Output of a DFT surrogate for known or invented materials

| compound | symmetry | functional | shear modulus G [GPa] |
|---|---|---|---|
| Zr2IrSi | Cmce, orthorhombic | ML-DFT-r2SCAN | 60 |
| Tc3Nb3In2 | R32, rhombohedral | ML-DFT-r2SCAN | 78 |
| HICl2 | I-42m | ML-r2SCAN+rVV10 | 5 |
| LaHfMg6SbN8 | Pmn2_1, orthorhombic | ML-DFT-r2SCAN | 54 |
| La3Ti3Al6Zn2Cu4 | I4mm, tetragonal | ML-DFT-r2SCAN | 48 |
| CeTeO5 | C2/c, monoclinic | ML-DFT-r2SCAN | 76 |
| C5H4CuN3O | Pnma, orthorhombic | ML-r2SCAN+rVV10 | 7 |
| Mn12Ga15Sn5Au8 | P-1, triclinic | ML-DFT-r2SCAN | 32 |
| Ba6Zr3Ga4As3N7 | P-6m2, hexagonal | ML-DFT-r2SCAN | 46 |
| SrLa4MgScAl2 | F-43m, cubic | ML-DFT-r2SCAN | 22 |
| LaIrCuZn | R3m, rhombohedral | ML-DFT-r2SCAN | 29 |
| MnSn2O6 | P4_2/mnm, tetragonal | ML-r2SCAN+U | 108 |